B4TeSeO4 (space group P21/c), (001) surface, from the bulk band edges | ML-DFT-r2SCAN | E_vac − E_CBM: 3.2 eV
MgRhPdCu (space group F-43m) | ML-DFT-r2SCAN | stiffness matrix element C11: 174 GPa
non-crystalline aluminum silicon yttrium oxide (Si/(Al+Si+Y) = 0.4, Y/(Al+Si+Y) = 0.06) | ML-r2SCAN+rVV10 (remark: a learned potential made the glass) | average bond length: 1.78 Å
Na2LiBi9I6O12 (space group Amm2, orthorhombic) | ML-DFT-r2SCAN | total magnetic moment per atom: 0.00 μ_B/atom